Machine-learning estimates for real and hypothetical materials (not calculations)

Calculations on a Cl_{O} center in orthoenstatite magnesium metasilicate (in the growth regime where the defect forms most readily) with ML-r2SCAN with HSE06 band edges (remark: further charges may be stable) yield an E_form (E_F at midgap) of 1.7 eV.
With ML-r2SCAN with HSE06 band edges, we obtain for Se on S's site in Cu2ZnSnS4 (space group Pmn21) (in the growth that favours it most) (remark: further charges may be stable) an E_form (E_F at midgap) of 0.1 eV.
Calculations on V on La's site in La2OSeF2 (space group R-3m) (in the growth that favours it most) with ML-r2SCAN with HSE06 band edges (remark: further charges may be stable) yield an E_form (E_F at midgap) of 1.9 eV.
With ML-r2SCAN+rVV10 with HSE06 band edges, we obtain for an O_{i} center in SrY2S4 (space group Cmcm, no. 63) (in the growth regime where the defect forms most readily) (remark: further charges may be stable) an E_form (E_F at midgap) of 1.6 eV.